| formula | theory | remark | valence offset (film less substrate) [eV] |
|---|---|---|---|
| Fm-3m GeTe(100) on P4/ncc Sr3SiO5(101) | ML-r2SCAN+rVV10 with HSE06 band edges | - | 3.14 |
| LaFeO3(001) [Pnma]/Ge2Sb2Te5(0001) [P-3m1] | ML-r2SCAN+rVV10 with HSE06 band edges | - | -1.79 |
| I4/mmm Ba2ZnN2(001) on Immm Rb2PtS2(001) | ML-r2SCAN+rVV10 with HSE06 band edges | - | 1.26 |
| CuGaS2(110) [I-42d]/TeO3(11-20) [R-3c], fit 2 | ML-r2SCAN+rVV10 with HSE06 band edges | - | 2.53 |
| SrCN2(01-12) [R-3m]/Rb2HgO2(001) [I4/mmm], fit 2 | ML-r2SCAN+rVV10 with HSE06 band edges | - | -0.13 |
| YF3(010) [Pnma]/BiFeO3(11-20) [R3c] | ML-r2SCAN+rVV10 with HSE06 band edges | - | -3.41 |
| La2O2Se(01-11) [P-3m1]/NaScO2(10-14) [R-3m] | ML-r2SCAN+rVV10 with HSE06 band edges | - | 1.39 |
| BaF2(110) [Fm-3m]/BaSnO3(100) [Pm-3m], fit 4 | ML-r2SCAN+rVV10 with HSE06 band edges | - | -2.65 |
| GaF3(10-14) [R-3c]/CuInS2(110) [I-42d] | ML-r2SCAN+rVV10 with HSE06 band edges | - | -5.52 |
| P63/mmc LaSeF(0001) on Amm2 BaTiO3(010) | ML-r2SCAN+rVV10 with HSE06 band edges | - | 1.85 |
| MgCl2(0001) [P-3m1]/Cs2PtCl6(111) [Fm-3m] | ML-r2SCAN+rVV10 with HSE06 band edges | - | -1.51 |
| Pb2OClF(010) [Cmme]/Ge(110) [Fd-3m], fit 2 | ML-r2SCAN+rVV10 with HSE06 band edges | - | -2.75 |
| Fm-3m SrO(100) on P63/mmc InGaO3(0001) | ML-r2SCAN+rVV10 with HSE06 band edges | - | 2.27 |
| GeAsSe(001) [Pnna]/FeSi(100) [P213] | ML-r2SCAN+rVV10 with HSE06 band edges | - | -0.49 |
| AlN(11-20) [P63mc]/LaLuO3(001) [Pnma] | ML-r2SCAN+rVV10 with HSE06 band edges | - | 0.73 |
| F-43m GaN(110) on Fdd2 Ba3P4(010) | ML-r2SCAN+rVV10 with HSE06 band edges | - | -1.68 |
| CaHCl(001) [P4/nmm]/HfS2(0001) [P-3m1] | ML-r2SCAN+rVV10 with HSE06 band edges | - | -0.40 |
| CaSnO3(0001) [R-3]/SnSb2Te4(0001) [R-3m] | ML-r2SCAN+rVV10 with HSE06 band edges | - | -1.49 |
| BaCu2Se2(100) [Pnma]/BaTiO3(100) [Amm2] | ML-r2SCAN+rVV10 with HSE06 band edges | - | 3.08 |
| SrTe(100) [Fm-3m]/LiF(100) [Fm-3m] | ML-r2SCAN+rVV10 with HSE06 band edges | - | 5.60 |
| CaTiO3(010) [Pnma]/Ba2ZnBi2(011) [Ibam] | ML-r2SCAN+rVV10 with HSE06 band edges | - | -4.02 |
| ZnSb(010) [Pbca]/In2Si2O7(110) [C2/m] | ML-r2SCAN+rVV10 with HSE06 band edges | - | 4.05 |
| Pm-3m KMgF3(100) on F-43m AlAs(110) | ML-r2SCAN+rVV10 with HSE06 band edges | - | -5.08 |
| Fddd RuAl2(001) on C2/c GdNbO4(110) | ML-r2SCAN+rVV10 with HSE06 band edges | 4f levels left out | 4.09 |